# ML estimates for possibly hypothetical materials (not simulated directly)

At the ML-hybrid DFT (HSE06) level, Mg at the Y position (Mg_Y) in YBO2Se (Cmc2_1, #36) (remark: further charges may be stable) shows a (0/-) charge transition level above the VBM of 0.54 eV.